monoclinic SrSnN (C2/c) / ML-r²SCAN / highest plasma frequency 5.37 eV
HgGa2O4 (I-4) / ML-r2SCAN, of the electrons alone, at long wavelengths / birefringence 0.045
non-crystalline Te$_{38}$Sb$_{37}$Ge$_{25}$ / ML-r2SCAN+rVV10 (remark: a learned potential made the glass) / mean coordination 2.9
monoclinic Ca$_{2}$InVO$_{6}$ (C2/c), temp. 300 K / ML-r²SCAN / tunnelling percent of conductivity 26.0
tetragonal GaPd$_{15}$In$_{4}$ (P4/mmm) / ML-r²SCAN / states at the Fermi level 0.78 per eV per atom
tetragonal La$_{4}$AsTe$_{3}$ (I4/mmm) / ML-r2SCAN+rVV10 (remark: probably metallic, and in good metals electrons carry most of the heat) / minimum lattice thermal conductivity 0.455 W/(m K)
GaAu2Ag3 (Cmmm) / ML-r²SCAN / interband ε2 (0.5 eV) 82
In$_{0.375}$Ga$_{0.625}$As/Al$_{0.3125}$Ga$_{0.6875}$As heterostructure, (001) orientation, at the in-plane lattice constant of GaAs / ML-HSE06 + SOC / predicted second layer's gap 1.71 eV